Properties predicted by machine learning (not first-principles results).

We ran ML-DFT-r2SCAN on Hf$_5$ZrBi$_3$ (10$\bar{1}$0) (space group P6$_3$/mcm) and found that its vacuum work function is 4.0 eV.
When the (100) surface of Cu5In6 (space group Immm) is calculated with ML-DFT-r2SCAN, the vacuum work function is 4.3 eV.
When Ti$_4$NiZn (001) (space group P4/mmm) is calculated with ML-DFT-r2SCAN, the vacuum work function is 4.1 eV.
We ran ML-r²SCAN+rVV10 on the (0001) surface of Pd3S2 (space group R-3m) and found that its vacuum work function is 5.4 eV.